# Surrogate-model predictions for materials that may not exist

crystal & symmetry & theory & refractive index n (λ = 589 nm) \\
\hline
Rb2PdBr4F2 & C2 & ML-r2SCAN shifted to the HSE06 gap & 2.48 \\